{"compound": "Bi2(SeO3)3", "space_group": "P21/c", "system": "Pb on Bi's site, in the growth that favours it most", "method": "ML-r²SCAN with HSE06 band edges", "remark": "further charges may be stable", "formation energy with Fermi level in mid gap [eV]": -0.12}
{"compound": "Tm2Te3", "space_group": "#11", "system": "substitutional Rh on the Tm site", "method": "an ML model of the study of a defect (r²SCAN, against HSE06's band edges, with one trapped carrier's self-interaction removed)", "remark": "further charges may be stable", "defect's formation energy in mid-gap, under the growth that favours it [eV]": 1.27}
{"compound": "Bi2Se2O", "space_group": "R3m", "system": "vacancy on the O sublattice (V_O), in the growth that favours it most", "method": "ML-r²SCAN+rVV10 with HSE06 band edges", "remark": "further charges may be stable", "formation energy with Fermi level in mid gap [eV]": 0.07}
{"compound": "InSbS", "space_group": "C2/m", "system": "I at the S position (I_S), in the growth that favours it most", "method": "ML-r²SCAN+rVV10 with HSE06 band edges", "remark": "further charges may be stable", "formation energy with Fermi level in mid gap [eV]": 1.05}
{"compound": "InAgSePo", "space_group": "Cc", "system": "F at the Po position (F_Po), in the growth that favours it most", "method": "ML-r²SCAN+rVV10 with HSE06 band edges", "remark": "further charges may be stable", "formation energy with Fermi level in mid gap [eV]": 1.27}
{"compound": "TiHfY2O7", "space_group": "P-1", "system": "Mg at the Y position (Mg_Y), in the growth that favours it most", "method": "ML-r²SCAN with HSE06 band edges", "remark": "further charges may be stable", "formation energy with Fermi level in mid gap [eV]": 0.69}
{"compound": "Ba2BiInS5", "space_group": "Cmc21", "system": "La on Ba's site, in the growth that favours it most", "method": "ML-r²SCAN+rVV10 with HSE06 band edges", "remark": "further charges may be stable", "formation energy with Fermi level in mid gap [eV]": -0.06}
{"compound": "magnesium titanate", "space_group": "R-3", "system": "Mn at the Mg position (Mn_Mg), in the growth that favours it most", "method": "ML-r²SCAN with HSE06 band edges", "remark": "further charges may be stable", "formation energy with Fermi level in mid gap [eV]": -0.86}
{"compound": "Ni4Cr2Sc6Sb3O25", "space_group": "R3", "system": "Sc-on-Sb antisite defect (Sc_Sb), in the growth that favours it most", "method": "ML-r²SCAN with HSE06 band edges", "remark": "further charges may be stable", "formation energy with Fermi level in mid gap [eV]": 1.59}
{"compound": "zinc pyrophosphate", "space_group": "C2/m", "system": "Pr at the Zn position (Pr_Zn), in the growth that favours it most", "method": "ML-r²SCAN with HSE06 band edges", "remark": "further charges may be stable", "formation energy with Fermi level in mid gap [eV]": 1.26}
{"compound": "Sr2SnS4", "space_group": "Ama2", "system": "interstitial I, in the growth that favours it most", "method": "ML-r²SCAN+rVV10 with HSE06 band edges", "remark": "further charges may be stable", "formation energy with Fermi level in mid gap [eV]": 2.19}
{"compound": "SnTi3Y4O14", "space_group": "R-3m", "system": "H at an interstitial site (H_i), in the growth that favours it most", "method": "ML-r²SCAN with HSE06 band edges", "remark": "further charges may be stable", "formation energy with Fermi level in mid gap [eV]": 0.46}